Estimates, from a fitted model

Columns: ML-estimated band gap energy [eV]; ML-estimated bulk modulus [GPa]; ML-estimated enthalpy of formation from the elements [eV/atom]
Be3Zn9Sb8: 0.54 55 -0.10
YMnOSe: 1.8 77 -2.3
ZnSb₀.₉₂Au₀.₀₈: 0.66 57 -0.13
YCsGeS₄: 3.3 25.1 -1.5
AgHg₂InS₄: 1.1 52 -0.37
Li₂NaSnSe₄: 2.0 25.0 -1.0
Sr2MgTe3 [Pnma]: 2.9 37.6 -1.6
Na₄CuBr₂O₈: 2.7 35.6 -0.9
TlZn(SO₄)F: 4.8 41.8 -1.7
Cd0.3Mg0.7Te: 2.7 39.1 -0.9
Ba₂Bi₀.₃As₁.₇Se₅: 1.3 30.0 -1.1
Al₀.₇₇In₀.₂₃As₀.₇Sb₀.₃: 1.7 66 -0.42
Lu₂SO₆: 7.1 138 -3.0
MgAg₂SnTe₄: 1.0 36.1 -0.36
CS₄: 2.9 10.4 0.11
DyGa₃F₁₂: 8.1 52 -3.3
Mg₃NaPrSe₅: 2.5 48.3 -1.6
Cs₂MgTe₂O₁₄H₁₂: 4.6 27.3 -1.4
CaZnO₂: 4.4 115 -2.5
Sr₂ZnPb₂(NO)₂: 1.5 77 -1.2
V₂SiAg₆Sn₂S₁₂: 1.3 49.4 -0.53
Cs3Mo3O13P: 3.1 29.7 -2.2
BaYC₄N₇: 4.3 59 -0.58
LiCa₀.₁Co₀.₉PO₄: 4.4 90 -2.4